A fitted model's guesses for possibly hypothetical materials (not simulated directly):

When the (010) Na2Cu2ZrSe4 surface (C2/m) is calculated with ML-r²SCAN, the tensile surface stress averaged over directions is 0.00 N/m.
When the (10-11) MgSi6PPt10 surface (P-6m2) is calculated with ML-r²SCAN, the tensile surface stress averaged over directions is 1.40 N/m.
We ran ML-r²SCAN on the (001) Ti6Al2Ga5Mo2Au4 surface (I-4m2) and found that its tensile surface stress averaged over directions is 1.72 N/m.
We ran ML-r2SCAN+rVV10 on the (100) AgBi2F12 surface (P-1) and found that its tensile surface stress averaged over directions is 0.15 N/m.
We ran ML-r²SCAN on the (1-10) surface of Sr8Mg3 (P-1) and found that its tensile surface stress averaged over directions is 0.20 N/m.
When the (100) MgO2 surface (C2/m) is calculated with ML-r²SCAN, the tensile surface stress averaged over directions is 1.65 N/m.
We ran ML-r2SCAN+rVV10 on the (001) surface of BaHfSe3 (Cmcm) and found that its tensile surface stress averaged over directions is 0.21 N/m.
When the (01-12) surface of Ca4PdO6 (R-3c) is calculated with ML-r²SCAN, the tensile surface stress averaged over directions is 0.91 N/m.
We ran ML-r2SCAN+rVV10 on the (211) surface of MgGa4Se7 (Pmma) and found that its tensile surface stress averaged over directions is 0.18 N/m.
When the (10-10) surface of Ba6AgLa (P-31c) is calculated with ML-r²SCAN, the tensile surface stress averaged over directions is 0.12 N/m.
When the (001) AgC2Se2O6F6 surface (P-1) is calculated with ML-r2SCAN+rVV10, the tensile surface stress averaged over directions is 0.01 N/m.
When the (001) surface of Tm(SeO3)Cl (Pnma) is calculated with ML-r²SCAN, the tensile surface stress averaged over directions is 1.00 N/m.
We ran ML-r2SCAN+U on the (10-14) MgRu(BO3)2 surface (R-3) and found that its tensile surface stress averaged over directions is 1.19 N/m.
We ran ML-r²SCAN on the (100) LaCo surface (Pnma) and found that its tensile surface stress averaged over directions is 1.15 N/m.
We ran ML-r²SCAN on the (100) surface of Ti8PdAu3 (P4/mmm) and found that its tensile surface stress averaged over directions is 2.48 N/m.
When the (011) Sc3Ge4 surface (Cmcm) is calculated with ML-r²SCAN, the tensile surface stress averaged over directions is 1.18 N/m.
When the (010) RbY3Cl10 surface (Pmn2_1) is calculated with ML-r²SCAN, the tensile surface stress averaged over directions is 0.10 N/m.
We ran ML-r²SCAN on the (101) BaAg2Ge2 surface (I4/mmm) and found that its tensile surface stress averaged over directions is 0.63 N/m.
When the (110) PtCo surface (Pm-3m) is calculated with ML-r²SCAN, the tensile surface stress averaged over directions is 2.28 N/m.
When the (010) surface of Al3Mg4 (Immm) is calculated with ML-r²SCAN, the tensile surface stress averaged over directions is 1.09 N/m.
We ran ML-r2SCAN+rVV10 on the (12-1) Ba7Ca14YGaAs16 surface (P2_1/m) and found that its tensile surface stress averaged over directions is 0.34 N/m.
We ran ML-r²SCAN on the (010) GdCr4B4Pt2 surface (Imm2) and found that its tensile surface stress averaged over directions is 1.15 N/m.
When the (11-20) AlP surface (P6_3mc) is calculated with ML-r²SCAN, the tensile surface stress averaged over directions is 0.42 N/m.
When the (100) surface of Sc2Cr2C3 (C2/m) is calculated with ML-r²SCAN, the tensile surface stress averaged over directions is 0.12 N/m.